ScTaO₄ (space group #60), at a temperature of 300 K
functional: ML-r²SCAN
isotopically pure lattice thermal conductivity: 8 W/(m K)

Y₅FeC₆(01-14) (space group #164)
functional: ML-RPBE
adsorption energy of H by RPBE: -0.9 eV

NaGaCr4S8 (space group F-43m), As on S's site
functional: ML-r²SCAN with HSE06 band edges
remark: further charges may be stable
transition level above valence band (0/-1): 1.1 eV

Fe3Pt on GaN(0001)
functional: ML-r²SCAN with HSE06 band edges
remark: this method failed a lab check
electron barrier: 1.3 eV

crystalline Zr₃Nb on top of a-HfO₂, with 7 O/nm² at the interface
functional: ML-r²SCAN
remark: a learned potential made the glass
unrelaxed work of separation: 3.0 J/m²

SrMoO₃(110) (cubic perovskite type) with a Ni(111) overlayer
functional: ML-r²SCAN+rVV10
remark: this method failed a lab check
work of separation: 2.1 J/m²

Cu host with Fe solute at T = 850 K
functional: ML-r²SCAN
free energy of segregation to grain boundaries: -0.1 eV

LiAgAt₂(10-13) (space group #156)
functional: ML-r²SCAN+rVV10
ionization energy: 5.8 eV

amorphous Ta52Mo42Ti6 oxide
functional: ML-r²SCAN+rVV10
remark: a learned potential made the glass
Young's modulus: 65 GPa

Sr₂Pd₇Al (space group #115)
functional: ML-r²SCAN
predicted band gap: 0.0 eV

Sc(0001) on YVO4(110) (zircon structure)
functional: ML-r²SCAN+rVV10
remark: this method failed a lab check
work of separation: 2.8 J/m²

monolayer BiOI on Td-WTe2
functional: ML-r²SCAN+rVV10
unrelaxed work of separation: 0.2 J/m²

tetragonal Nb₃B₂(110) deposited on PdAg₂(0001) [P6/mmm]
functional: ML-r²SCAN+rVV10
remark: this method failed a lab check
work of separation: 3.7 J/m²

La₁₂Ga₂Sb₄As₉Se₃ (space group #6)
functional: ML-r²SCAN+rVV10
predicted band gap: 0.0 eV

Cs₂ThUS₆ (space group #225)
functional: ML-r²SCAN+rVV10
shear modulus: 28 GPa

GeSiO4 (space group P3121), interstitial H
functional: an ML model of the study of a defect (r²SCAN, against HSE06's band edges)
remark: further charges may be stable
defect's formation energy in mid-gap, under the growth that favours it: 0.9 eV